ML-r²SCAN+rVV10 gives Sb4TeSe5 in P2/m a formation enthalpy of -0.20 eV/atom.
ML-DFT-r2SCAN gives crystalline AlV on amorphous HfO2 with 2 O/nm² between them (remark: a learned potential made the glass) a work of separation W_sep without relaxation of 2.72 J m-2.
ML-DFT-r2SCAN predicts that crystalline Hf3WN4 on amorphous HfO2 (remark: a learned potential made the glass) has a work of separation W_sep without relaxation of 1.41 J m-2.
ML-r²SCAN+rVV10 with HSE06 band edges predicts that cubic SrN₂O₆ (100) grown on rhombohedral AgScO₂ (011̄2) has a valence band offset of SrN₂O₆ with respect to AgScO₂ of -3.02 eV.
ML-r²SCAN+rVV10 with HSE06 band edges predicts that aluminum (110)/monolayer molybdenum ditelluride (remark: this method failed a lab check) has a Schottky barrier Φ_n of 0.45 eV.
ML-r²SCAN+rVV10 predicts that V3CP in Cmcm has a shear modulus G of 126 GPa.
ML-r²SCAN+rVV10 with HSE06 band edges gives the osmium (0001)/Sr-terminated strontium hafnate (101) interface a Schottky barrier Φ_n of 2.83 eV.
ML-r²SCAN with HSE06 band edges gives Ni₂Ga₃ deposited on AlGaN₂ (0001) (remark: this method failed a lab check) a Schottky barrier Φ_n of 1.80 eV.
ML-r²SCAN+rVV10 gives the niobium (110)/molybdenum monocarbide (101̄0) interface (remark: this method failed a lab check) an ideal work of separation of 5.82 J m-2.
ML-DFT-r2SCAN gives a neutral N vacancy in Sr5Nb3N8 in Im-3m (N-rich) a ΔE_f of 2.45 eV.
ML-r²SCAN+rVV10 predicts that amorphous antimony-tellurium-selenium (28 at.% Sb, 36 at.% Te and 36 at.% Se) (remark: a learned potential made the glass) has a formation energy relative to the pure elements of -0.06 eV/atom.
ML-r²SCAN+rVV10 with HSE06 band edges gives P6/mmm YSi2(10-10) on P4/nmm AgLaOS(001), fit 4 (remark: this method failed a lab check) a Schottky barrier Φ_n of 1.67 eV.
ML-r²SCAN+rVV10 with HSE06 band edges gives body-centered tetragonal indium (101) on top of rhombohedral copper aluminum oxide (011̄2) (remark: this method failed a lab check) a Schottky barrier Φ_n of 1.32 eV.
ML-r²SCAN+rVV10 predicts that amorphous Hf₁₇.₂Si₁₃.₉Al₂.₇O₆₆.₂ (remark: a learned potential made the glass) has a formation energy relative to the pure elements of -3.34 eV/atom.
ML-DFT-r2SCAN predicts that tetragonal Ti₅Cr₂Ni₉Rh₃ in P4/mmm, tetragonal has a predicted band gap of 0.00 eV.
ML-r²SCAN, from the Fermi surface predicts that Fe3AlSi4 in R-3m has an average plasma frequency ω_p of 3.35 eV.
ML-r²SCAN+rVV10 gives Cu₃Au (111)/monolayer WSi₂N₄ an ideal work of separation (unrelaxed) of 0.45 J m-2.
ML-RPBE predicts that tetragonal La₂Ru₂In(001) surface in P4/mbm, tetragonal has a ΔE_H (RPBE) of -0.38 eV.
ML-RPBE gives the (31-2) surface of Sr8ZnRhAu in C2/m a ΔE_H (RPBE) of -0.53 eV.
ML-DFT-HSE06 predicts that monoclinic FrCr₅S₈(102̄) surface in C2/m, monoclinic (from the bulk band edges) has a valence band maximum below the vacuum level of 5.49 eV.
ML-DFT-r2SCAN predicts that the amorphous zirconia/largely disordered Cu₃Zr interface (remark: a learned potential made the glass; this method failed a lab check) has a metal gate effective work function of 3.71 eV.
ML-r²SCAN+rVV10 with HSE06 band edges gives rock-salt lanthanum bismuthide (100) on top of orthorhombic Sr₂SnS₄ (010) (remark: this method failed a lab check) a Schottky barrier Φ_n of 1.12 eV.
ML-DD-RSH-CAM predicts that interstitial Sb in K3Ag3Sb2 in R-3m (remark: further charges may be stable) has an ε(0/-) − E_v of 1.13 eV.
ML-GW (G₀W₀@r²SCAN) predicts that cubic Cs₆O₃Te₂ in Pm3̄m, cubic has a predicted band gap of 3.19 eV.
ML-DFT-HSE06 gives orthorhombic GeB₃(101) surface in Imma, orthorhombic (from the bulk band edges) a valence band maximum below the vacuum level of 6.24 eV.
ML-r²SCAN+rVV10 with HSE06 band edges predicts that lead (100)/monolayer zirconium nitride chloride (remark: this method failed a lab check) has a Schottky barrier Φ_n of 0.17 eV.
ML-DFT-r2SCAN gives (Y,P)O_x-inserted amorphous SiO₂/HfO₂ (inserted cations: 75% Y, 25% P) (remark: a learned potential made the glass; this method failed a lab check; the HfO2 is largely crystalline) a threshold voltage shift of -0.345 V.
ML-RPBE gives the (112) surface of MgBeSe2 in P-4m2 a ΔE_O (RPBE) of 0.96 eV.
ML-r²SCAN+rVV10 gives a CsCl-type PrCd (100)/orthorhombic Bi₂TeO₆ (010) junction (remark: this method failed a lab check) an ideal work of separation of 4.60 J m-2.
ML-DFT-r2SCAN gives orthorhombic YSc₂As₃(011) surface in Immm, orthorhombic an E_vac − E_F of 3.15 eV.
ML-r²SCAN+rVV10 with HSE06 band edges gives tetragonal copper tungsten sulfide (001) grown on cubic silicon (100), coincidence cell 3 a valence band offset of Cu₂WS₄ with respect to Si of -0.86 eV.
ML-r²SCAN+rVV10 predicts that amorphous Ge54Ti18Zr15Nb13 oxide (remark: a learned potential made the glass) has a dens. of 4.13 g/cm^3.